Estimates for ideal, clean interfaces

HfSiO4(100) covered by Cu(001); surrogate r2SCAN+rVV10 (remark: this method failed a lab check: a work of adhesion's change between two substrates); work of separation (WoS) 0.92 J/m²
film of NbIr(101) [P4/mmm] on AlF3(10-11) [R-3c]; surrogate r2SCAN+rVV10 (remark: this method failed a lab check: work of separation); work of interfacial separation 0.97 J/m²
P4/mmm MnGa(001) on Pm-3m VRh3(110); surrogate r2SCAN+rVV10; work of interfacial separation 4.78 J/m²
film of FeRh(100) [Pm-3m] on Mo5Ge3(110) [I4/mcm]; surrogate r2SCAN+rVV10; work of interfacial separation 4.15 J/m²
film of ZrGe2(010) [Cmcm] on BaO(100) [Fm-3m]; surrogate r2SCAN+rVV10 (remark: this method failed a lab check: work of separation); work of interfacial separation 1.86 J/m²
film of Ta2N(0001) [P-31m] on SrGeTeO6(0001) [P312]; surrogate r2SCAN+rVV10 (remark: this method failed a lab check: work of separation); work of interfacial separation 0.6 J/m²
film of Bi2Te2Se(0001) [R-3m] on SrCuAs(11-20) [P6_3/mmc]; surrogate r2SCAN+rVV10; work of interfacial separation 0.61 J/m²
BaF2(111) covered by Pb(111); surrogate r2SCAN+rVV10 (remark: this method failed a lab check: a work of adhesion's change between two substrates); work of separation (WoS) 0.31 J/m²
PdSi(111) covered by Ag(001); surrogate r2SCAN+rVV10 (remark: this method has passed no lab check, and failed one on pairs that react); work of separation (WoS) 2.05 J/m²
P42/mnm SnO2(100) on Fm-3m SrF2(110); surrogate r2SCAN+rVV10; work of interfacial separation 0.94 J/m²
film of HoHg(111) [Pm-3m] on CdTe(110) [F-43m]; surrogate r2SCAN+rVV10 (remark: this method failed a lab check: work of separation); work of interfacial separation 1.68 J/m²
Fm-3m HoAs(100) on Fm-3m SnF3(100); surrogate r2SCAN+rVV10 (remark: this method failed a lab check: work of separation); work of interfacial separation 0.87 J/m²
film of HfZrO4(10-2) [P2_1] [ferroelectric hafnia (210)] on NaMgF3(010) [Pnma]; surrogate r2SCAN+rVV10; work of interfacial separation 1.36 J/m²
film of YbHg(110) [Pm-3m] on CaTiO3(100) [Pnma]; surrogate r2SCAN+rVV10 (remark: this method failed a lab check: work of separation); work of interfacial separation 1.94 J/m²
film of Ca2ZnN2(001) [I4/mmm] on Sr2TiO4(001) [I4/mmm]; surrogate r2SCAN+rVV10; work of interfacial separation 0.66 J/m²
film of MoN(10-10) [P6_3mc] on Cr3C2(001) [Pnma]; surrogate r2SCAN+rVV10; work of interfacial separation 5.86 J/m²
film of ZrTe(10-10) [P-6m2] on Y2BiO2(103) [I4/mmm]; surrogate r2SCAN+rVV10; work of interfacial separation 0.71 J/m²
film of VN(100) [Fm-3m] on PrN(100) [Fm-3m]; surrogate r2SCAN+rVV10 (remark: this method failed a lab check: work of separation); work of interfacial separation 1.22 J/m²
film of PdCoO2(0001) [R-3m] on K(111) [Im-3m]; surrogate r2SCAN+rVV10; work of interfacial separation 2.85 J/m²
Pnma Cr3C2(001) on Pm-3m FeRh(110); surrogate r2SCAN+rVV10; work of interfacial separation 4.65 J/m²
film of LiI(100) [Fm-3m] on CdP2(100) [Pna2_1]; surrogate r2SCAN+rVV10; work of interfacial separation 0.35 J/m²
Pm-3m Po(100) on Fd-3m HfW2(110); surrogate r2SCAN+rVV10; work of interfacial separation 2.83 J/m²
Pm-3m RuAl(110) on Im-3m Na(110); surrogate r2SCAN+rVV10; work of interfacial separation 1.45 J/m²
film of IrSi(101) [Pnma] on Cu2CdSiSe4(010) [Pmn2_1]; surrogate r2SCAN+rVV10 (remark: this method failed a lab check: work of separation); work of interfacial separation 1.1 J/m²